A machine-learned model estimated all of the following values to approximate the stated functional; they are not calculations or measurements. Some random noise has been added.

Based on estimated r2SCAN, the best-site segregation energy for S occupying one Si site at the plane of contact between amorphous Al0.6Si0.4O1.7 and Si(001) (remark: an idealized interface; a learned potential made the glass) is estimated at -1.87 eV.
The short answer is that the estimated HSE06 pairwise binding energy for a single Hf atom replacing Ga immediately neighbouring one Ti atom in place of a host Ga atom in GaP (remark: all defects neutral) is 0.9 eV.
If estimated HSE06 is used for fluorite CeO2 with the Ce vacancy sitting right next to the Sb-on-O substitution, the resulting pair binding energy (neutral charge states, negative if unbound) is 7.6 eV.
For the Ir(111)-on-Ru-ended RuSi(111) (caesium chloride structure) interface carrying F at a dose of 2.3e14 cm^-2 (remark: not checked against measurements), the relaxed adhesion energy (work per area to split the interface, minimized over which surface keeps the impurity) at the estimated r2SCAN level of theory is 2.21 J/m2.
The estimated HSE06 data give the interstitial binding energy (relative to the existing neutral cluster and a distant neutral interstitial, positive if bound) for a dopant-vacancy complex of composition P3V in Ge with a single Zn interstitial attached as about 4.6 eV.
For the Hf interstitial bound to a monovacancy with one Te substituted in its first shell in Ge (remark: all defects neutral), the interstitial trapping energy expected from estimated HSE06 is 3.3 eV.
Using estimated r2SCAN, we find that the energy of segregation (dopant at the optimal interface site minus dopant in the semiconductor) for a substitutional Se atom at the SiGe(001) face beneath a layer of ZrSi2 (remark: an idealized interface) is -2.5 eV.
The estimated HSE06 neutral binding energy (referenced to the two isolated neutral defects, positive if pairing is favoured) for a pair of adjacent defects in CeO2 (Fm-3m) comprising the V_Ce defect and Si on the O sublattice is 6.83 eV.
The interface segregation energy (referenced to the dopant inside the semiconductor, negative if the best interface site attracts it) that estimated r2SCAN assigns to substitutional In on the Si site at the Si(001) face beneath a layer of Hf5Ge3 (Mn5Si3 type) (remark: an idealized interface) is -1.5 eV.
Estimated relaxed separation work (lower of the values for leaving the impurity on the film or on the substrate) for Ag(001) deposited over 0.90 ML of B on rock salt-type VC(001) (remark: this method has passed no lab check, and failed one on pairs that react) (estimated r2SCAN+rVV10): about 2.1 J/m2.
The estimated HSE06 data give the neutral binding energy (referenced to the two isolated neutral defects, positive if pairing is favoured) for one As atom in place of a host O atom and one P atom in place of a host O atom side by side in Al2O3 (R-3c) as 2.42 eV.
